{"formula": "YPtGa(100) surface", "sg": "Pnma, no. 62", "xc": "ML-r2SCAN", "vacuum work function [eV]": 2.7}
{"formula": "film of Pb on diamond (111)", "xc": "ML-r2SCAN", "specific interfacial energy [J/m^2]": 3.9}
{"formula": "P63/mcm Zr5Si3(0001) on Pmc21 AlGaN2(110) [wurtzite (10-10)], fit 3", "xc": "ML-r2SCAN+rVV10", "remark": "this method failed a lab check", "work of separation [J/m^2]": 2.8}
{"formula": "Zn₄Te₃S", "sg": "P-4m2, no. 115", "xc": "ML-r2SCAN", "static dielectric constant κ": 10}
{"formula": "amorphous Si70Ti21Sr9 oxide", "xc": "ML-HSE06", "remark": "a learned potential made the glass", "estimated band gap including tail states [eV]": 4.7}
{"formula": "Mg (0001) coating on ZrO2-terminated cubic perovskite-structured BaZrO₃ (001)", "xc": "ML-r2SCAN+rVV10 with HSE06 band edges", "barrier height Φ_Bn [eV]": 0.6}
{"formula": "La3Co7Pd7S18", "sg": "Cm", "xc": "ML-PBEsol", "estimated band gap [eV]": 0.0}
{"formula": "BiScMoO6", "sg": "P-31c", "xc": "ML-r2SCAN", "average electron effective mass [m₀]": 0.8}
{"formula": "NdOCl (001) (P4/nmm) on HgCdTe₂ (100) (P-4m2) [zincblende (110)]", "xc": "ML-r2SCAN+rVV10", "remark": "this method failed a lab check", "work of separation [J/m^2]": 0.2}
{"formula": "Rb₂(O₃)₂(O₂)Cl₂", "sg": "Cmmm, no. 65", "xc": "ML-r2SCAN", "enthalpy of formation [eV atom⁻¹]": -0.5}
{"formula": "KPaTc₂As₁₀", "sg": "P2₁, no. 4", "xc": "ML-r2SCAN", "κ_L (avg., isotopically pure, 300 K, r2SCAN-BTE) [W/m-K]": 1.8}
{"formula": "SrF₂ (111) (Fm-3m) on GeTe (100) (Fm-3m), lattice match 2", "xc": "ML-r2SCAN+rVV10", "remark": "this method failed a lab check", "work of separation [J/m^2]": 0.3}